Surrogate-model predictions

With ML-estimated HSE06, we obtain for an interstitial Cr atom with a vacant Hf site as its nearest neighbour in monoclinic HfO2 in P21/c an energy released by the reaction v_Hf(-4) + Cr_i(0) → v_Hf–Cr_i(-4) of 1.79 eV.

Calculations on Se substituting for C adjacent to S at a site normally held by C in 4H-SiC with ML-estimated HSE06 yield a E_B (neutral) of 0.22 eV.